Estimated by a model fitted to DFT

## SrNb4O6(001)/ZrCoBi(100)
ML-predicted r2SCAN+rVV10 results
remark: this method failed a lab check: work of separation
interface separation energy: 1.6 J/m²

## MgAg(110)/BaBr2(001)
ML-predicted r2SCAN+rVV10 results
remark: this method failed a lab check: work of separation
interface separation energy: 0.42 J/m²